Surrogate-model predictions

We ran estimated HSE06 on Be on Zr's site next to Hf on Zr's site in m-ZrO2 and found that its binding energy at E_F = mid-gap is 0.08 eV.
We ran estimated HSE06 on the Na_Hf-H_i complex in monoclinic HfO2 and found that its binding energy when E_F lies at the host's own trapped hole's level is -0.07 eV.
We ran ML-estimated HSE06 on interstitial F next to interstitial Ga in wurtzite GaN (P63mc) and found that its binding energy (positive if they attract) (F_i(-1) + Ga_i(+3) → F_i–Ga_i(+2)) is 2.25 eV.
When the nearest-neighbour configuration of Hf occupying one Ga site and the H_i defect in zinc-blende GaAs is calculated with ML-HSE06, the complex binding energy, Hf_Ga(+1) + H_i(+1) → Hf_Ga–H_i(+2) is -0.2 eV.
When the first-neighbour pair formed by substitutional Zn on the Al site and Zr at a site normally held by Al in wurtzite AlN is calculated with ML-estimated HSE06, the fixed-charge binding energy (q = +1) is 0.16 eV.
We ran ML-HSE06 on Cu on Al's site next to Fe on Al's site in alpha-Al2O3 (R-3c) and found that its binding energy of the neutral pair is 0.58 eV.
We ran estimated HSE06 on barium at a carbon site next to substitutional rhenium on the silicon sublattice in 3C-SiC and found that its energy gain upon Ba_C(+1) + Re_Si(+1) → Ba_C–Re_Si(+2) is 1.87 eV.
We ran surrogate HSE06 on substitutional Y on the Si site as a nearest neighbour of As on the Si sublattice in α-quartz SiO2 and found that its binding energy (attraction positive) for As_Si(+1) + Y_Si(0) → As_Si–Y_Si(+1) is 0.75 eV.